Estimated by a model fitted to DFT

* Li₃Sb (110)/GeSe (100) stack: surrogate r²SCAN+rVV10 work per unit area to separate the interface into two free surfaces 0.66 J/m²